# Approximate values from a learned model for known or invented materials

Within ML-DD-r2SCANH with spin-orbit coupling, Mg2TeSe (P-6m2, No. 187) is found to have a lowest direct band-to-band transition energy minus band gap in DD-r2SCANH of 0.70 eV.
Within ML-r2SCAN, a-Ni32Ta68 (remark: a learned potential made the glass) is found to have an average coordination number Z of 13.
Within ML-r2SCAN, Zn4MnPd3 (P4/mmm, No. 123) is found to have a magnon band width of 119 meV.
Within ML-r2SCAN+rVV10, C4H8ScO6 (I4mm, No. 107) is found to have an electron effective mass mn* (density of states) of 7 m0.
Cu2NiIn (Pmmn, No. 59) was studied in ML-r2SCAN, where its crystallographic density Dx equals 9 g cm⁻³.
Within ML-r2SCAN, Mg4AuPt3 (P4/mmm) is found to have a stiffness coefficient c33 of 145 GPa.
Li2Ti6O13 (C2/m, No. 12) was studied in ML-r2SCAN with spin–orbit coupling, where its band gap Eg including spin-orbit coupling (r2SCAN) equals 3.4 eV.
Within ML-r2SCAN+rVV10 shifted to the HSE06 gap, Mo8H14B2F8N2 (Pc) is found to have an Abbe value of 9.